crystal & theory & remark & interfacial cleavage energy [J/m²] \\
\hline
interface between Ca(111) and LiYF$_4$(101) (scheelite structure) & ML-r²SCAN+rVV10 & this method failed a lab check & 0.65 \\
interface between Ag(001) and Ta$_3$N$_5$(011) (pseudobrookite structure) & ML-r²SCAN+rVV10 & this method failed a lab check & 1.02 \\